Q: What does ML-r2SCAN meta-GGA give for Ac₃RhS₆ in Cm, no. 8?
A: The estimated band gap is 1.0 eV.

Q: What does ML-r2SCAN meta-GGA give for Y in Ir at 400 K?
A: The free energy of segregation to grain boundaries is -1.5 eV.

Q: What does ML-DD-RSH-CAM give for interstitial C in K3C6O2N8H in C2/c (remark: further charges may be stable)?
A: The transition level above valence band (+1/0) is 3.7 eV.

Task: estimate the ML-r2SCAN meta-GGA result for Y2Mn2InSi in Imma.
Answer: shear modulus 53 GPa

Task: estimate the ML-r2SCAN+rVV10 result for melt-quenched amorphous Ge₀.₃₆S₀.₃Sb₀.₂₈Te₀.₀₆ (remark: a learned potential made the glass).
Answer: density 4.8 g/cm³

Task: estimate the ML-r2SCAN meta-GGA result for BaGeBi3SbS7O3 in P-1.
Answer: static permittivity 33

Task: estimate the ML-r2SCAN+rVV10 result for CrMnCuAu(1 1 2) surface in I4̄m2, no. 119.
Answer: surface energy 1.8 J/m²

Task: estimate the ML-r2SCAN meta-GGA result for Hf₃MnNbGa₂PdRh₄(0 0 1) surface in P1̄, no. 2.
Answer: surface energy 1.9 J/m²

Task: estimate the ML-r2SCAN+rVV10 result for amorphous In52Sn33Ti15 oxide (remark: a learned potential made the glass).
Answer: density 6.4 g/cm³

Task: estimate the ML-RPBE result for the (010) surface of BaIrAs2 in Cmcm.
Answer: adsorption energy of O by RPBE -0.1 eV

Q: What does ML-r2SCAN meta-GGA give for melt-quenched amorphous Ti₀.₃₆Si₀.₃₅As₀.₂₉ (remark: a learned potential made the glass)?
A: The static dielectric constant is 18.

Task: estimate the ML-r2SCAN+rVV10 result for amorphous Fe49Hf30Y12Si9 oxide (remark: a learned potential made the glass).
Answer: formation energy -3.0 eV/atom